Estimates for ideal, clean interfaces

Crystal; Method; Remark; Interfacial work of separation [J/m2]
Al(001) bonded to SrO-terminated SrTiO3(001); surrogate r2SCAN+rVV10; this method failed a lab check: a work of adhesion's change between two substrates; 0.91
R-3c Ti2O3(0001) on F-43m CdTe(110); surrogate r2SCAN+rVV10; this method failed a lab check: work of separation; 0.45